Neural-network predictions for possibly hypothetical materials:

Formula & Symmetry & Case & Theory & Electron work function [eV] \\
\hline
(110) Fe$_{2}$GeRh$_{5}$ surface & Pbam & - & ML-DFT (r2SCAN) & 4.55 \\
ZrTi2 & Cmmm & (511) surface & ML-DFT (r2SCAN) & 3.83 \\